Learned estimates of DFT results for known or invented materials.

| crystal | symmetry | case | functional | remark | result |
|---|---|---|---|---|---|
| tetragonal intermetallic HfPdPtAl | I-42m | - | ML-DFT (r2SCAN) | - | estimated energy gap 0.00 eV |
| AlGaSb (12.5% Al)/InGaAs (75% In) interface, (001) orientation, at the in-plane lattice constant of InAs0.9375Sb0.0625 | - | - | ML-HSE06+SOC | this method failed a lab check | CBO (In0.75Ga0.25As − Al0.125Ga0.875Sb) -0.96 eV |
| Ba4US6 | R-3c | (11-20) surface | ML-r2SCAN+rVV10 | - | ionisation energy 2.87 eV |
| double perovskite Ca2FeMoO6 | - | calcium–iron anti-site defect pair, charge: 0 | ML-r2SCAN+U | - | E_f (close antisite pair) 1.33 eV |
| ZrRuSi on a Si (111) substrate | - | - | ML-r2SCAN with HSE06 band edges | this method failed a lab check | electron Schottky barrier 0.33 eV |
| La3CoGa | C2/m | - | ML-DFT (r2SCAN) | - | E_f -0.25 eV/atom |
| monoclinic Na2Cu2TiTe4 (sodium copper titanium telluride) | C2/m | - | ML-r2SCAN+rVV10 | - | estimated energy gap 0.00 eV |
| two-layer SbSe3 | - | - | ML-r2SCAN+rVV10 | this method failed a lab check | W_sep 0.317 J m-2 |
| NbVO5 | C2/c | - | ML-DD-RSH-CAM with spin-orbit coupling | - | estimated energy gap 4.41 eV |
| ScPd2Ga on an AlGaN2 (000-1) substrate | - | - | ML-DFT (r2SCAN) | - | interface energy 0.63 J m-2 |
| non-crystalline Si87N13 (ρ = 2.580 g/cm³) | - | - | ML-DFT (r2SCAN) | a learned potential made the glass | static relative permittivity εr 17.9 |
| rhombohedral Ta16S31 (tantalum sulfide) | R3m | (11-20)-oriented surface | ML-r2SCAN+rVV10 | - | surface energy σ 1.04 J m-2 |
| orthorhombic La2Cu2O5 (lanthanum copper oxide) | Pna21 | for T = 300 K | ML-r2SCAN+U | - | isotopically pure lattice thermal conductivity 2.89 W/m-K |
| trigonal intermetallic Ni3ZnMg2 | P-3m1 | - | ML-DFT (r2SCAN) | - | estimated energy gap 0.00 eV |
| V2Ga5 on a Si (110) substrate, with segregated P | - | - | ML-DFT (r2SCAN) | - | interface energy 0.83 J m-2 |
| monoclinic intermetallic MgIn3Ga2 | C2/m | - | ML-DFT (r2SCAN) | - | plasma frequency ωp 6.14 eV |
| hexagonal Hg2TeO4 | P63/mmc | - | ML-r2SCAN+rVV10 | - | valence-band hole effective mass 1.04 mₑ |
| Tl2SbF5 | Cm | (112) surface | ML-DFT (r2SCAN) | - | surface energy σ 0.16 J m-2 |
| tetragonal Ca6Al9Cd3Sb19 (calcium aluminum cadmium antimonide) | P-4 | - | ML-r2SCAN+rVV10 | - | estimated energy gap 0.27 eV |
| (112) tetragonal CaPt2B2C surface | I4/mmm | - | ML-DFT (r2SCAN) | - | WF 4.42 eV |
| non-crystalline Te0.74Mg0.22Y0.04O0.898N0.574 | - | - | ML-hybrid DFT (HSE06) | a learned potential made the glass | estimated E_gap (incl. tail states) 2.69 eV |
| hexagonal BaSiSb | P-6m2 | - | ML-r2SCAN+rVV10 | - | estimated energy gap 0.00 eV |
| (10-11) rhombohedral ordered Hg0.5Cd0.5Po surface | R3m | - | ML-DFT (r2SCAN) | - | surface energy σ 0.20 J m-2 |
| Cu2ZrI6 | P1 | - | ML-DFT (r2SCAN) | - | valence-band hole effective mass 1.73 mₑ |
| PbHfO3/K0.5Ag0.5SbO3 on KNbO3(001) | - | - | an ML model of a dielectric-dependent hybrid+SOC | this method failed a lab check | CBO (K0.5Ag0.5SbO3 − PbHfO3) -2.37 eV |
| orthorhombic Bi3InTe6 (bismuth indium telluride) | Cmc21 | Br replacing Te, in the growth limit that most favours this defect | ML-r2SCAN+rVV10 with HSE06 band edges | further charges may be stable | midgap formation energy 0.18 eV |
| (02-21) rhombohedral Ca4GeTe5 surface | R-3m | from the bulk band edges | ML-r2SCAN+rVV10 | - | ionisation energy 4.64 eV |
| monoclinic BiGa3O6 (bismuth gallium oxide) | C2/m | - | ML-r2SCAN+rVV10 | - | E_f -1.91 eV/atom |
| Sc4Ni9P9 | Cmce | - | ML-DFT (r2SCAN) | - | G 77 GPa |
| amorphous Sb3Se63Te34 | - | - | ML-r2SCAN+rVV10 | a learned potential made the glass | density 4.95 g/cm3 |
| rhombohedral Po5Nb3Cl12 | R-3c | - | ML-r2SCAN+rVV10 | - | me* 6.5 mₑ |
| trigonal La3Hf2Zn9Ga3Ge | P-3m1 | - | ML-DFT (r2SCAN) | - | plasma frequency ωp 2.78 eV |